1. Er9Sc3Mn40Te12 (P-62m): ML-r2SCAN Young's modulus 96 GPa